{"formula": "CrCo4S8", "sg": "P63/mmc", "case": "(0001) surface", "xc": "ML-DFT-r2SCAN", "adsorption energy of OH by r2SCAN [eV]": -0.5}
{"formula": "Li5Cr3Co2Si5O20", "sg": "Pm", "case": "(110) surface", "xc": "ML-r2SCAN+U", "surface energy [J/m2]": 1.3}
{"formula": "PdSn₃/AlGaSb₂(110) Schottky contact", "xc": "ML-DFT-r2SCAN", "interface energy [J/m²]": 0.4}
{"formula": "Au5 Cu2 Zn5", "sg": "C2/m", "xc": "ML-DFT-r2SCAN", "formation energy [eV/atom]": -0.2}
{"formula": "Cs2 Li1 Ta1 Te4(101) slab", "sg": "Fddd", "xc": "ML-r2SCAN+rVV10", "ionization energy [eV]": 4.4}
{"formula": "As1 Na1 O5 W1(100) slab", "sg": "P-1", "case": "from the bulk band edges", "xc": "ML-DFT-r2SCAN", "ionization energy [eV]": 6.1}
{"formula": "Ba6Sr2Au", "sg": "Fm-3m", "xc": "ML-DFT-r2SCAN", "bulk modulus [GPa]": 11}
{"formula": "1L SnSe₂ contacted by RuO₂(110)", "xc": "ML-r2SCAN+rVV10 with HSE06 band edges", "remark": "this method failed a lab check", "electron barrier [eV]": 0.4}